Estimated by a model fitted to DFT

| crystal | case | method | remark | (0/-1) level measured from the valence band maximum [eV] |
|---|---|---|---|---|
| polar orthorhombic HfO2 | manganese in place of one hafnium atom beside lutetium substituting for hafnium | ML-predicted HSE06 | shallow levels aren't counted | 1.43 |